Properties predicted by machine learning for known or invented materials

Ba$_{3}$GeO$_{5}$ in No. 140 / ML-HSE06 hybrid DFT / electronic permittivity 3.49
Lu$_{3}$TaO$_{7}$ in No. 2 / ML-HSE06 hybrid DFT / electronic permittivity 4.08